Neural-network predictions

ML-HSE06 run on BZO (BaZrO3) [#167], substitutional aluminum on the zirconium site (AlZr) (remark: further charges may be stable) finished: transition level ε(0/1-) measured from the VBM = 0.73 eV